CoNiSn6 in C2/m, neutral Sn vacancy, Sn-rich | ML-r2SCAN | formation energy E_f: 1.0 eV
hexagonal pentatitanium trisilicide | ML-r2SCAN | K0: 149 GPa